Estimates from a network trained on simulations for known or invented materials (not simulated directly):

ML-r²SCAN run on CaAlSbTe(112̄0) surface in R3m, #160 finished: DFT-r2SCAN adsorption energy of atomic hydrogen = 0.25 eV
ML-RPBE run on NbCr₂₈AgO₃₉(111̄) surface in P2/c, #13 finished: RPBE ΔE_ads(*Cl) = -1.76 eV
ML-r²SCAN run on Ge2CoAl3 in P-6m2, (10-12) surface finished: DFT-r2SCAN adsorption energy of atomic sulfur = -1.78 eV
ML-RPBE run on SrZr₂N₃(213̄0) surface in P6₃mc, #186 finished: RPBE ΔE_ads(*O) = -1.71 eV
an ML model of the study of adsorption in HSE06+D4 (starting from r2SCAN's structures) run on AlSc(BO3)2 in R-3, (10-14) surface finished: HSE06+D4 adsorption energy of sulfur = 1.24 eV
an ML model of the study of adsorption in HSE06 (starting from r2SCAN's structures) run on Ga2GeI8 in C2/m, (110) surface finished: Ead of H using HSE06 = 1.18 eV
an ML model of the study of adsorption in HSE06 (starting from r2SCAN's structures) run on Ba5Ge3Sb2 in C2/m, (001) surface finished: HSE06 adsorption energy of HCOO = -2.52 eV
ML-RPBE run on K₂NiN₂(101̄0) surface in P3̄m1, #164 finished: RPBE ΔE_ads(*H) = -0.02 eV
ML-r²SCAN run on Sc2CdSiTe9 in P6mm, (0001) surface finished: DFT-r2SCAN adsorption energy of atomic hydrogen = 0.21 eV
ML-RPBE run on CuCa₂Te₄(101) surface in I4₁/amd, #141 finished: RPBE ΔE_ads(*H) = 0.21 eV
ML-RPBE run on Sr₂Ti₇(0001) surface in R3̄m, #166 finished: RPBE ΔE_ads(*Cl) = -2.66 eV
ML-RPBE run on Fe₂WGa(110) surface in Fm3̄m, #225 finished: RPBE ΔE_ads(*O) = -1.03 eV
ML-BEEF-vdW, on RPBE's structures run on Mn₅Fe₂S₈(100) surface in P2, #3 finished: HCOO adsorption energy (BEEF-vdW) = -0.95 eV
ML-r²SCAN run on NbAuIr in Pnma, (210) surface finished: DFT-r2SCAN adsorption energy of atomic fluorine = -1.56 eV
ML-r²SCAN run on SrTiSi(100) surface in P2₁/c, #14 finished: DFT-r2SCAN adsorption energy of atomic hydrogen = -0.57 eV
an ML model of the study of adsorption in HSE06 (starting from r2SCAN's structures) run on Ni₂O₃(112̄0) surface in R3̄c, #167 finished: HSE06 adsorption energy of CO = -1.14 eV
ML-RPBE run on Sc₈SbAs₇(100) surface in F4̄3m, #216 finished: RPBE ΔE_ads(*H) = 0.58 eV
an ML model of the study of adsorption in HSE06 (starting from r2SCAN+rVV10's structures) run on CaY2ZrO6 in P21/c, (010) surface finished: Ead of H using HSE06 = 0.61 eV
an ML model of the study of adsorption in HSE06+D4 (starting from r2SCAN's structures) run on SrAl6Sb2Pd3W in Cmcm, (130) surface finished: HSE06+D4 adsorption energy of sulfur = -2.20 eV
ML-BEEF-vdW, on RPBE's structures run on SnSb32O47 in P1, (013) surface finished: O adsorption energy (BEEF-vdW) = 1.44 eV
ML-RPBE run on InGa₈Ni₆Au₅(010) surface in Cc, #9 finished: RPBE ΔE_ads(*Cl) = -0.76 eV
ML-RPBE run on NiMoC₂(101) surface in Pnma, #62 finished: RPBE ΔE_ads(*O) = -0.07 eV
ML-RPBE run on Pr₃TlTc₃N₄(100) surface in Pm3̄m, #221 finished: RPBE adsorption energy of NH = -0.37 eV
ML-RPBE run on Co₂IrAl₄(101̄4) surface in R3̄m, #166 finished: RPBE ΔE_ads(*H) = -0.56 eV
ML-r²SCAN run on In4GeTe6S in P-3m1, (0001) surface finished: DFT-r2SCAN adsorption energy of atomic hydrogen = 0.41 eV
ML-RPBE run on O₂Rh₃Au(011̄2) surface in R3̄m, #166 finished: RPBE adsorption energy of CO = -1.84 eV
ML-RPBE run on Y₃MgPt₈(101̄1) surface in R3m, #160 finished: RPBE adsorption energy of COOH = -1.62 eV
ML-RPBE run on MgIrIn₄(321) surface in I4/mcm, #140 finished: RPBE ΔE_ads(*H) = -0.23 eV
ML-BEEF-vdW, on RPBE's structures run on LiBi3 in Pmmm, (332) surface finished: C adsorption energy (BEEF-vdW) = 4.22 eV
ML-RPBE run on Rh₂CoAs₃(101̄6) surface in P6₃/mmc, #194 finished: RPBE ΔE_ads(*Cl) = -0.49 eV
ML-r²SCAN run on stannite Ag₂CdSnSe₄(001) surface finished: DFT-r2SCAN adsorption energy of atomic hydrogen = 1.16 eV
ML-r²SCAN run on TbMoN2 in Pnma, (101) surface finished: DFT-r2SCAN OH adsorption energy = -2.33 eV